Predictions of a model fitted to DFT for materials that may not exist (not first-principles results):

* calcium magnesium cadmium arsenide (CaMg3Cd2As4) in P-3m1, No. 164: ML-GW (G₀W₀@r2SCAN) estimated electronic band gap 1.68 eV
* intermetallic ZrTaNbIr in P2, No. 3: ML-HSE06 estimated electronic band gap 0.00 eV